Estimates, from a fitted model

Table. ML-estimated a lattice parameter [Å].
Ge3Zn (P63mc, No. 186) = 6.37
I6Na3Sc (P-31c, No. 163) = 9.47
Ba3MnO3 (P63/m, No. 176) = 8.51
BaLa2Mn2O7 (P42/mnm) = 4.626
Al6F32OPb8 (R-3, No. 148) = 7.90
LaGa3H6C6N6O3 (P63/mcm, No. 193) = 9.58
In2FeS3.79Se0.21 (Fd-3m, No. 227) = 10.91
YbFe2P4 (I4/mmm) = 8.50
MnAl0.1Sb1.9Te4 (R-3m, No. 166) = 4.231
HfPdSm (P-62c, No. 190) = 7.75
F4Se2Y3 (I4/mmm, No. 139) = 4.216
BaGeIr (P213, No. 198) = 6.78
IrLa2O5 (P4/n, No. 85) = 7.70
Al6O12SeZn4 (I-43m, No. 217) = 8.31
Zn0.96Ni0.03Fe0.01C0.8Li0.2O3 (R-3c, No. 167) = 6.227
TbCo1.95V0.05Zn20 (Fd-3m, No. 227) = 12.44
Hf3Ni2B2N3 (I4/mmm) = 3.459
Al0.81Cr0.19CuO2 (R-3m) = 3.141
BrSYb (P4/nmm, No. 129) = 4.133
Cu3As0.71Sb0.29S4 (I-42m, No. 121) = 5.450
EuS2Tl (R-3m, No. 166) = 4.039
BaSSn (P63/mmc, No. 194) = 4.754
GaNb4O8 (F-43m) = 9.23
AgIn2Pb3 (Fd-3m, No. 227) = 8.66
CeIr3Ni (Pm-3m, No. 221) = 4.312
Co3Gd (Pm-3m, No. 221) = 4.547
Sr2Co3(SO)2 (I4/mmm) = 3.969
AgSi (Fm-3m, No. 225) = 6.086
Ce2NiPbS5 (I4/mcm, No. 140) = 7.46
Tb2Al4CoGe2 (I4/mmm) = 4.146
Fe1.02Ni0.05Te (P4/nmm, No. 129) = 3.972
Fe1.69Mg0.31SiO4 (Fd-3m) = 9.21